Estimated by a model fitted to DFT

Q: What does surrogate HSE06 give for the 1NN complex of one Na atom in place of a host Ga atom with the Mg_Ga substitutional defect in ZB GaAs (remark: shallow levels aren't counted)?
A: The transition level below conduction band (-2/-3) is 0.59 eV.

Q: What does ML-HSE06 give for the Cd_Hf-W_Hf pair in HfZrO4 (Pc) (an ordered alloy) (remark: shallow levels aren't counted)?
A: The transition level below conduction band (+2/+1) is 4.89 eV.

Q: What does ML-estimated HSE06 give for the K interstitial next to N substituting for O in B1 MgO (remark: shallow levels aren't counted)?
A: The +4/+2 thermodynamic level below the CBM is 6.47 eV.

Q: What does ML-estimated HSE06 give for the La_In-P_In complex in InGaZnO4 (P2/m) (an ordered alloy) (remark: shallow levels aren't counted)?
A: The +2/0 thermodynamic level below the CBM is 0.21 eV.

Q: What does ML-HSE06 give for the Co_i-Ni_i pair in cubic diamond (C) (remark: shallow levels aren't counted)?
A: The E_C − ε(+2/+1) is 4.63 eV.

Q: What does ML-estimated HSE06 give for Sc on the Si sublattice with the Fe interstitial as its nearest neighbour in 4H-SiC (P63mc) (remark: shallow levels aren't counted)?
A: The charge transition level (+1/0) below the conduction band minimum is 2.23 eV.

Task: estimate the ML-HSE06 result for magnesium substituting for indium next to scandium substituting for indium in bixbyite In2O3 (remark: shallow levels aren't counted).
Answer: 0/-1 transition level relative to the CBM (downward) 1.67 eV

Q: What does surrogate HSE06 give for Y occupying one Hf site directly beside the Co_i defect in m-HfO2 (remark: shallow levels aren't counted)?
A: The CBM-referenced depth of ε(+2/+1) is 4.12 eV.